Estimates, from a fitted model

For each compound: ML-estimated Debye temperature [kelvin]; ML-estimated melting point [K]; ML-estimated Vickers hardness [GPa]
Sc4ErO2 = 409, 1900, 4.75
LaRu₄Si₁₂ = 553, 1800, 10.2
SmPdS = 250, 1700, 3.62
TbFe4B = 416, 1600, 8.2
KBiSeO = 190, 1000, 1.14
SmNiSi (P6₃/mmc) = 292, 1600, 5.5
MnCoGa = 391, 1300, 4.88
Sr₃NiRhI₆ = 143, 940, 1.44